Estimates from a network trained on simulations for known or invented materials (not first-principles results):

Calculations on Mg3TeS2 (space group C2) with ML-HSE06 yield a high-frequency relative permittivity of 4.29.

With ML-HSE06, we obtain for HfNF (space group R-3) a high-frequency relative permittivity of 4.58.

Calculations on SrCrF5 (space group C2/c) with ML-r²SCAN+U and HSE06 yield a high-frequency relative permittivity of 2.09.

With ML-r2SCAN, we obtain for LiCr3O8 (space group C2/m) a high-frequency dielectric constant ε∞ (r2SCAN) of 4.49.

Calculations on Sr2ZnHfSe5 (space group Cmc21) with ML-r²SCAN and r²SCAN+rVV10 yield a high-frequency relative permittivity of 6.82.

With ML-HSE06, we obtain for K10Sc3VO12 (space group P-6) a high-frequency relative permittivity of 2.83.

With ML-r2SCAN, we obtain for OsSi2P4 (space group P21) a high-frequency dielectric constant ε∞ (r2SCAN) of 14.5.

With ML-r2SCAN, we obtain for Ca2Sc2O5 (space group P-1) a high-frequency relative permittivity of 3.81.

With ML-PBEsol+U, we obtain for La2ZnO4 (space group I4/mmm) a high-frequency relative permittivity of 5.18.

Calculations on Fe2Si4O11 (space group P-1) with ML-r2SCAN yield a high-frequency dielectric constant ε∞ (r2SCAN) of 2.91.

Calculations on YIr(BO3)2 (space group R-3) with ML-HSE06 yield a high-frequency relative permittivity of 3.78.

With ML-r2SCAN, we obtain for LiMnZn2O6 (space group Cmcm) a high-frequency dielectric constant ε∞ (r2SCAN) of 5.95.